Machine-learning estimates for real and hypothetical materials:

## NaClO2·3H2O [P-1]
ML-r²SCAN+rVV10 results
electron effective mass m*: 2.69 m0

## monoclinic CaGa2O4, substitutional Li impurity at the Ca site
ML-DD-RSH-CAM results
remark: further charges may be stable
acceptor ionization energy (0/−): 2.61 eV

## La6ScZn2 [C2/m]
ML-DFT-r2SCAN results
bulk modulus B: 31.8 GPa

## Lu2Ni2O7 [C2/m]
ML-r²SCAN+U results
m_h*: 3.4 m0

## ZnCdSe (Zn fraction 0.375)–InAlAs (In fraction 0.4375) heterointerface, coherently strained to (001)-oriented InP
ML-HSE06 + SOC results
remark: this method failed a lab check
CBO (second layer − the first layer): 0.50 eV

## orthorhombic AgCd2GaS4(100)/tetragonal MgF2(100) heterointerface
ML-r²SCAN+rVV10 with HSE06 band edges results
VBO (film − the substrate): 4.83 eV

## FeAuF6 [R-3]
ML-r²SCAN+U and HSE06 results
static dielectric constant: 7.3

## HfN on GaAs(001)
ML-DFT-r2SCAN results
interface energy per unit area: 1.15 J m-2

## VCu3Ga2 [P4/mmm], Ga/V site exchange, charge: 0
ML-DFT-r2SCAN results
energy cost of swapping two nearby atoms: 0.78 eV

## Ir(111)/MgF2(101) interface
ML-r²SCAN+rVV10 results
remark: this method failed a lab check
work of separation: 0.56 J m-2

## Mo2N on GaN(0001)
ML-r²SCAN with HSE06 band edges results
remark: this method failed a lab check
n-type Schottky barrier height: 1.02 eV

## Li15Zn12Cu6Ni8Au4 [P-3m1], (0001) surface
ML-DFT-r2SCAN results
workfunction: 3.35 eV

## BaBe2(BO3)2 [Fddd], (102) surface
ML-r²SCAN+rVV10 results
IP: 5.82 eV

## melt-quenched amorphous SiO2–B2O3–ZnO (73.3 mol% SiO2, 16.3 mol% B2O3, 10.5 mol% ZnO)
ML-DFT-r2SCAN results
remark: a learned potential made the glass
dielectric constant κ (static): 4.15

## Mo [Im-3m], single antimony impurity atom
ML-DFT-r2SCAN results
solution energy relative to the elemental solute: 0.73 eV

## rhombohedral MgPdF6(01-12)/tetragonal CuGaS2(110) heterointerface
ML-r²SCAN+rVV10 with HSE06 band edges results
VBO (film − the substrate): -3.06 eV

## In2SnO5 [Cmcm], substitutional Al impurity at the Sn site
ML-r²SCAN with HSE06 band edges results
remark: further charges may be stable
charge-state transition level (+/0) referenced to the VBM: 1.09 eV

## tetragonal AuI(001)/cubic InP(110) interface
ML-r²SCAN+rVV10 results
remark: this method failed a lab check
work of separation: 0.23 J m-2

## R-3 ZnTiO3(10-14) on Pnma Ca3AsN(100)
ML-r²SCAN+rVV10 results
remark: this method failed a lab check
work of separation: 1.18 J m-2

## Ni2Si on c-BN(001)
ML-r²SCAN with HSE06 band edges results
remark: this method failed a lab check
n-type Schottky barrier height: 3.32 eV

## MoTe2 [P-6m2], substitutional Ti impurity at the Mo site
ML-DD-RSH-CAM results
remark: further charges may be stable
acceptor ionization energy (0/−): 0.42 eV

## stack of two Y2AsBr2 monolayers
ML-r²SCAN+rVV10 results
remark: this method failed a lab check
work of separation: 0.214 J m-2

## LaYPd2Ti2 [P-3m1], neutral La vacancy, La-rich
ML-DFT-r2SCAN results
formation energy E_f: 2.27 eV

## Zr4CrPdPtRh [P4/nmm]
ML-DFT-r2SCAN results
Drude plasma frequency: 4.36 eV